Machine-learning estimates

ML-DFT-r2SCAN gives a neutral indium vacancy (VIn) in indium scandium nitride (In2ScN3) (space group Cmc2_1) (μ_In at the In-rich limit) an E_f of 5.75 eV.
ML-DFT-HSE06 predicts that a neutral O vacancy in Mg2TaNb2O8 (space group P-1) (O-rich) has an E_f of 5.64 eV.
ML-DFT-r2SCAN predicts that a neutral zinc vacancy (VZn) in Pt-Zn-Ga compound PtZnGa (space group F-43m) (μ_Zn at the Zn-rich limit) has an E_f of 1.20 eV.
ML-DFT-r2SCAN gives a neutral Co vacancy in AgCo4VS8 (space group R3m) (Co-rich) an E_f of 2.13 eV.
ML-DFT-r2SCAN gives a neutral rhodium vacancy (VRh) in rhodium hydride (RhH3) (space group P4/nmm) (μ_Rh at the Rh-rich limit) an E_f of 1.38 eV.
ML-DFT-r2SCAN predicts that a neutral phosphorus vacancy (VP) in ScBe4C2P (space group R3m) (μ_P at the P-rich limit) has an E_f of 3.33 eV.
ML-DFT-r2SCAN predicts that a neutral Co vacancy in SnMnW3Co5 (space group P63mc) (Co-rich) has an E_f of 1.31 eV.
ML-r2SCAN+U gives a neutral copper vacancy (VCu) in copper metagermanate (space group Cc) (μ_Cu at the Cu-rich limit) an E_f of 3.64 eV.
ML-DFT-r2SCAN gives a neutral indium vacancy (VIn) in Mg-Ni-In compound Mg3Ni8In (space group R3m) (μ_In at the In-rich limit) an E_f of 2.15 eV.
ML-r2SCAN+rVV10 predicts that a neutral polonium vacancy (VPo) in CsCuPoTe3 (space group P2_12_12_1) (μ_Po at the Po-rich limit) has an E_f of 1.01 eV.
ML-DFT-r2SCAN gives a neutral tin vacancy (VSn) in Co-Sn compound Co2Sn11 (space group I-43m) (μ_Sn at the Sn-rich limit) an E_f of 0.89 eV.
ML-DFT-r2SCAN predicts that a neutral As vacancy in Cu3AsTe4 (space group Pmn21) (As-rich) has an E_f of 1.18 eV.